Estimates for ideal, clean interfaces

ML-r2SCAN+rVV10 gives Ti(0001) on KMgF3(110) (cubic perovskite structure) (remark: this method failed a lab check: a work of adhesion's change between two substrates) an interfacial cleavage energy of 1.02 J/m². ML-r2SCAN+rVV10 gives hexagonal Co(0001) on Bi2Te2Se(0001) (remark: this method failed a lab check: work of separation) a work of separation (WoS) of 1.09 J/m². ML-r2SCAN+rVV10 predicts that Fm-3m NbN(100) on Immm V3B4(001) has a work of separation (WoS) of 5.93 J/m². ML-r2SCAN+rVV10 gives P63/mmc AuSn(0001) on P6322 Ni3N(10-11) a work of separation (WoS) of 3.2 J/m². ML-r2SCAN+rVV10 gives CuZn(110) on Al-ended AlB2(0001) (aluminium diboride structure) (remark: this method has passed no lab check, and failed one on pairs that react) an interfacial cleavage energy of 2.58 J/m². ML-r2SCAN+rVV10 predicts that Cu2SnTe3(010) on PbSe(111) (remark: this method failed a lab check: work of separation) has a work of separation (WoS) of 0.27 J/m². ML-r2SCAN+rVV10 predicts that TiGe2(010) on NbRuSb(110) (remark: this method failed a lab check: work of separation) has a work of separation (WoS) of 2.66 J/m². ML-r2SCAN+rVV10 gives I4/m Ti4O5(001) on P63/mmc Be(10-11) a work of separation (WoS) of 2.4 J/m². ML-r2SCAN+rVV10 gives HfRu(110) on SiC2N4(111) (remark: this method failed a lab check: work of separation) a work of separation (WoS) of 1.86 J/m². ML-r2SCAN+rVV10 predicts that Nb2Se(001) on hexagonal CdSe(10-10) (remark: this method failed a lab check: work of separation) has a work of separation (WoS) of 0.81 J/m². ML-r2SCAN+rVV10 gives C2/m Nb2Se(100) on R-3m Pt3Te4(0001) a work of separation (WoS) of 1.12 J/m². ML-r2SCAN+rVV10 gives HfN(100) on Al(100) a work of separation (WoS) of 1.95 J/m². ML-r2SCAN+rVV10 predicts that TaSi2(0001) on TiSi2(010) (Fddd) has a work of separation (WoS) of 4.22 J/m². ML-r2SCAN+rVV10 gives ZrC(100) on CaCd2P2(10-11) (remark: this method failed a lab check: work of separation) a work of separation (WoS) of 0.96 J/m². ML-r2SCAN+rVV10 gives Sr2NBr(10-14) on CaI2(0001) a work of separation (WoS) of 0.27 J/m². ML-r2SCAN+rVV10 gives SrZnF4(001) on CsAgO(110) a work of separation (WoS) of 0.33 J/m². ML-r2SCAN+rVV10 predicts that Ni(001) on NaTaO3(010) (orthorhombic perovskite structure) (remark: this method failed a lab check: a work of adhesion's change between two substrates) has an interfacial cleavage energy of 0.82 J/m². ML-r2SCAN+rVV10 predicts that CuAu(101) on TiO2(101) (rutile structure) (remark: this method failed a lab check: a work of adhesion's change between two substrates) has an interfacial cleavage energy of 0.81 J/m². ML-r2SCAN+rVV10 predicts that BiF3(010) on BaAl2Te4(100) has a work of separation (WoS) of 0.41 J/m². ML-r2SCAN+rVV10 gives Sb2Te(0001) on Cu2SnTe3(101) a work of separation (WoS) of 0.5 J/m². ML-r2SCAN+rVV10 gives Pca21 ZrO2(210) on P3121 GeO2(10-10) a work of separation (WoS) of 3.02 J/m². ML-r2SCAN+rVV10 predicts that SrTe(100) on AuBr(001) has a work of separation (WoS) of 0.25 J/m². ML-r2SCAN+rVV10 gives Fe(100) on Cr(110) a work of separation (WoS) of 4.43 J/m². ML-r2SCAN+rVV10 gives Mg(10-10) on TbHg(110) a work of separation (WoS) of 1.66 J/m².